Machine-learning estimates, not calculations

Calculations on Fm-3m ErSb(100) on P-62m CaAgAs(10-10) with ML-r²SCAN+rVV10 (remark: this method failed a lab check: work of separation) yield a separation work of 1.28 J/m2.